Estimates for ideal, clean interfaces

{"compound": "cubic Rh(100) on a trigonal BaMg₂P₂(0001) substrate", "method": "ML-estimated r2SCAN+rVV10", "remark": "this method failed a lab check: work of separation", "work of separation per unit area [J/m²]": 2.81}
{"compound": "cubic InTe(110) on a trigonal Ta₂N(10-10) substrate", "method": "ML-estimated r2SCAN+rVV10", "work of separation per unit area [J/m²]": 2}